Estimates only: a machine-learned model predicted what each named method would give, and no value below is a calculation or measurement. Some random noise has been added.

Next is a defect pair in silicon with the O_Si substitutional defect next to Cr at an interstitial site, where estimated HSE06 puts the binding energy (separated minus paired, all defects neutral) at about 1.8 eV.
The estimated r2SCAN value of the interface segregation energy for the H_i defect at the boundary between Si(001) and a film of alpha-FeSi2 (remark: an idealized interface) is about -2.0 eV.
The estimated r2SCAN+rVV10 result for the work of adhesion (energy per area to part the interface into relaxed surfaces, leaving the impurity where the energy is lower) of an interface holding an amount of C equivalent to 1.14 ML between Pb(111) and Al-ended 211 MAX-type Ti2AlC(0001) (remark: this method has passed no lab check, and failed one on pairs that react) is 0.7 J/m².
For a single Y atom replacing W and the N_i defect on neighbouring sites in bulk 2H-WS2, the pair binding energy (neutral charge states, negative if unbound) at the estimated HSE06 level of theory is 1.3 eV.
The estimated r2SCAN value of the solute segregation energy (energy with the dopant at its preferred interface site less that with it in the semiconductor) for interstitial Hf at the interface of SiGe(001) with an overlayer of V2Ga5 (remark: an idealized interface) is about -2.27 eV.
The estimated HSE06 prediction for the binding energy of one P atom in place of a host F atom with an empty Ca lattice site as its nearest neighbour in fluorite CaF2 (remark: all defects neutral) is about 6.7 eV.
Modelling Co(0001) on α-cristobalite-type SiO2(101) with C impurities at 8.6e14 cm⁻² between them (remark: this method failed a lab check: a work of adhesion's change between two substrates) with estimated r2SCAN+rVV10, one finds that the relaxed interfacial work of separation is about 0.33 J/m².
The estimated r2SCAN segregation energy per atom (most stable interface position minus a position inside the semiconductor) for an extra Ag atom between lattice sites at the interface between PtIn2 and Si(001) (remark: an idealized interface) is about -2.05 eV.
With the estimated HSE06 functional, the defect-pair binding energy (all species neutral, positive for attraction) for one Se atom in place of a host P atom directly beside a single O interstitial in zinc-blende InP works out to 0.9 eV.
[estimated HSE06] The pairing energy (isolated neutral defects minus neutral pair, positive if bound) for the Be vacancy in the first coordination shell of La substituting for Be in wurtzite BeO is about 7.82 eV.
The estimated HSE06 prediction for the pairwise binding energy of the 1NN complex of Nb at a site normally held by Si with In on the Si sublattice in SiGe, ordered as zinc blende (the real alloy is random) (remark: all defects neutral) is 1.1 eV.
Estimated r2SCAN predicts the segregation energy (dopant energy at the best interface site minus that inside the semiconductor) for the BaGe6/Si(110) interface with the Ge-on-Si substitution (remark: an idealized interface) to be about 0.11 eV.
The segregation energy for the N_i defect at the buried interface of VGe2-covered SiGe(110) (remark: an idealized interface), according to estimated r2SCAN, is -1.9 eV.
The estimated r2SCAN result for the dopant segregation energy (best interface site relative to the semiconductor interior, negative if the interface is preferred) of F at an interstitial site in the interfacial region of PdGe/Ge(001) (remark: an idealized interface) is about -1.08 eV.
